Estimates from a network trained on simulations for materials that may not exist.

crystal  symmetry  functional  remark  result
RaO  P42/mnm  ML-r2SCAN, quasi-harmonic to first order  -  r²SCAN orientation-averaged coefficient of linear thermal expansion at 300 K 8.7 ppm/°C
FeP2 (100)  Pnnm  ML-RPBE  -  ΔE_O (RPBE) 0.18 eV
glassy Ca/Al-doped SiO2 (11 cation % Ca and 5 cation % Al)  -  ML-r2SCAN+rVV10  a learned potential made the glass  tensile modulus 67 GPa
Co2GeO4  I-42d  ML-r2SCANh  -  static dielectric constant 7.8
Rb3Ti4F16 (111)  P-4m2  ML-r²SCAN  -  surface energy per unit area 0.34 J m-2
Bi2MnVO7  P-1  ML-r²SCAN  -  compression modulus 70 GPa
amorphous Co45Ni31Zr24  -  ML-r²SCAN  a learned potential made the glass; the modulus is about 15% above a fully relaxed glass's  tensile modulus 125 GPa
Cmc21 ZrGeTe4(010) on Pm-3m BaSnO3(110), fit 2  -  ML-r2SCAN+rVV10  this method failed a lab check  work of separation 0.42 J m-2